Learned estimates of DFT results for materials that may not exist:

ML-DFT-r2SCAN run on Na11PRh3S4F17 (space group Cm, no. 8) finished: reflectance below the gap = 0.076
ML-r²SCAN+U+rVV10 run on Fe3AlI7 (space group R-3, no. 148) finished: lead of parallel spins over the best other order = -10 meV per magnetic atom
ML-DFT-r2SCAN run on ZrPd4Rh4 (space group I4/mmm) finished: bulk over shear modulus = 2.35
ML-DFT-r2SCAN run on Ba2SbS4 (space group I4/mmm, no. 139) finished: formation energy with spin-orbit coupling = -1.48 eV/atom
ML-r²SCAN+rVV10 run on tetragonal ZrS(001)/hexagonal Zr5Al3C(10-10) junction finished: shortest distance across = 2.39 Å
ML-r²SCAN and r²SCAN+rVV10 run on Rb3NbTe4 (space group Pnma) finished: ionic permittivity = 3.09
ML-r²SCAN+U run on CoSn(VO4)2 (space group P21/m) finished: distance to the next valence band of its spin = 0.015 eV
ML-r²SCAN+rVV10 and r²SCAN run on BeGaAgSe2S (space group Cc, no. 9) finished: electron polaron mass = 0.221 m_e
ML-r²SCAN with spin–orbit coupling run on NaHTeOF4 (space group P2/m) finished: valence spin splitting = 0.00 meV
ML-DFT-r2SCAN run on ZrZn7 (space group Fm-3m) finished: permittivity at 633 nm (ε1) = -1.7
ML-r²SCAN+rVV10 run on CaSb (space group P63/mmc) finished: elastic constant (C44) = 23.0 GPa
ML-r²SCAN+rVV10 run on Fr2LiAlBr6 (space group P-3m1, no. 164) finished: electron density of states mass = 0.40 m_e